Machine-learning estimates, not calculations

{"compound": "KTbS2 (0001) with a Zr5Si3 (0001) overlayer", "method": "ML-estimated r2SCAN+rVV10", "remark": "this method failed a lab check: work of separation", "work of separation [J/m²]": 0.94}
{"compound": "RbErO2 (10-14) with a SnSe (100) [Pnma] overlayer", "method": "ML-estimated r2SCAN+rVV10", "work of separation [J/m²]": 0.49}
{"compound": "Rb2HgO2 (001) with a KZnF3 (110) overlayer", "method": "ML-estimated r2SCAN+rVV10", "work of separation [J/m²]": 0.27}
{"compound": "Fm-3m Ag(111) on Cmce CoGe2(201)", "method": "ML-estimated r2SCAN+rVV10", "work of separation [J/m²]": 1.86}
{"compound": "P63/mmc Ru(10-10) on P6222 TaGe2(10-11)", "method": "ML-estimated r2SCAN+rVV10", "work of separation [J/m²]": 4.13}
{"compound": "TmTl (111) with a Ni3N (0001) overlayer", "method": "ML-estimated r2SCAN+rVV10", "work of separation [J/m²]": 3.29}
{"compound": "KI (110) with a GaF3 (10-14) overlayer", "method": "ML-estimated r2SCAN+rVV10", "work of separation [J/m²]": 0.67}
{"compound": "Pm-3n Nb3Ge(111) on P63/mmc Mg(10-10)", "method": "ML-estimated r2SCAN+rVV10", "work of separation [J/m²]": 2.19}
{"compound": "RuO2 (101) with a FePt (001) overlayer", "method": "ML-estimated r2SCAN+rVV10", "work of separation [J/m²]": 3.62}
{"compound": "ZnAs2 (100) with a NiSb (10-10) overlayer", "method": "ML-estimated r2SCAN+rVV10", "remark": "this method failed a lab check: work of separation", "work of separation [J/m²]": 0.65}
{"compound": "KSmS2 (10-14) with a NiB (110) overlayer", "method": "ML-estimated r2SCAN+rVV10", "remark": "this method failed a lab check: work of separation", "work of separation [J/m²]": 1.35}
{"compound": "Re (10-10) with a CuAl (001) overlayer", "method": "ML-estimated r2SCAN+rVV10", "work of separation [J/m²]": 4.16}